These calculated values have been blurred a little, so none is exact

Compound; Space group; Case; Theory; Remark; Result
sinoite (Si2N2O); -; F on O's site next to F on O's site; approximate HSE06; -; binding energy for F_O(-1) + F_O(+1) → F_O–F_O(0) 0.94 eV
TiO2; -; Cu interstitial [+1], rutile; approximate r2SCAN; -; migration barrier (along [0 0 1]) 0.24 eV
Ge-I; -; As_Ge-F_i pair; approximate HSE06; -; binding energy of the neutral pair 1.42 eV
h-BN; -; Al on B's site next to Be on B's site; approximate HSE06; -; energy released by the reaction Al_B(0) + Be_B(0) → Al_B–Be_B(0) 0.57 eV
theta-Al2O3; -; N on the O sublattice directly beside Mg substituting for Al; approximate HSE06; -; ε(+1/0) − E_V 1.7 eV
wurtzite GaN; -; N at an interstitial site adjacent to the B_Ga substitutional defect; approximate HSE06; -; binding energy at E_F = mid-gap 1.27 eV
β-Ga2O3; -; Si_Ga-V_Ga complex; approximate HSE06; "Si_Ga–v_Ga can rearrange into a lower defect; v_Ga can rearrange into a lower defect"; binding energy (positive if they attract) (Si_Ga(+1) + v_Ga(-3) → Si_Ga–v_Ga(-2)) 1.36 eV
HfO2; P21/c; F migration by the vacancy mechanism, monoclinic, on O's site, paired with a vacancy of O, charge +3; approximate HSE06; The guest and the vacancy have formal charges of one sign, so they may repel, and be kept together only by the definition; migration barrier (within the (1 0 0) plane) 1.18 eV